These calculated values have been blurred a little, so none is exact.

The short answer is that the approximate r²SCAN bulk-to-interface segregation energy ΔE_seg (Si0.75Ge0.25 bulk reference) for Al in place of Ge or Si at the interface of Si on Si0.75Ge0.25(001) (0.83×10¹⁴ per cm²) (remark: the alloy is an ordered stand-in) is about 0.08 eV.
Method: approximate r²SCAN; property: bulk-to-interface segregation energy ΔE_seg (Si0.5Ge0.5 bulk reference); structure: an interfacial Tl_Ge or Tl_Si defect in the Si0.5Ge0.5/Si(110) heterostructure (1.19×10¹⁴ per cm²) (remark: the alloy is an ordered stand-in); value: -0.01 eV.
The approximate r²SCAN number for the bulk-to-interface segregation energy ΔE_seg (GaAs bulk reference) of indium sitting on aluminum or gallium sites where the AlAs layer meets the underlying GaAs(001) (1.56×10¹⁴ per cm²) is about -0.01 eV.
For an interfacial Al_Ge or Al_Si defect in the Si0.75Ge0.25/Si(001) heterostructure (0.84×10¹⁴ per cm²) (remark: the alloy is an ordered stand-in), approximate r²SCAN gives the bulk-to-interface segregation energy ΔE_seg (Si0.75Ge0.25 bulk reference) as 0.06 eV.
The value we adopt for the approximate r²SCAN bulk-to-interface segregation energy ΔE_seg (GaAs bulk reference) of the copper interstitial at the interface between Al0.25Ga0.75As and the GaAs(001) substrate (1.56×10¹⁴ per cm²) is -0.14 eV.
Method: approximate r²SCAN; property: E_seg (from bulk Si); structure: B in place of Ge or Si at the interface of Ge on Si(001) (1.69×10¹⁴ per cm²); value: about -0.34 eV.
The bulk-to-interface segregation energy ΔE_seg (InAs bulk reference) that approximate HSE assigns to the hydrogen interstitial at the interface between InAs and the GaSb(001) substrate (1.33×10¹⁴ per cm²) is about 0.0 eV.
Checked the approximate r²SCAN bulk-to-interface segregation energy ΔE_seg (GaAs bulk reference) for nitrogen sitting on arsenic or phosphorus sites where the In0.5Ga0.5P layer meets the underlying GaAs(001) (1.56×10¹⁴ per cm²) and got about -0.24 eV.
Approximate r²SCAN | the GaP/Si(001) heterojunction with Li incorporated interstitially at the interface (1.69×10¹⁴ per cm²) | E_seg (from bulk Si) | about 0.00 eV
Estimated bulk-to-interface segregation energy ΔE_seg (In0.5Al0.5As bulk reference) for Se replacing As at the interface between In0.5Al0.5As and the In0.5Ga0.5As(001) substrate (0.72×10¹⁴ per cm²) (approximate r²SCAN): about -0.14 eV.
In the approximate r²SCAN description of Se in place of Ge or Si at the interface of Ge on Si(111) (1.95×10¹⁴ per cm²), the E_seg (from bulk Si) is 0.0 eV.
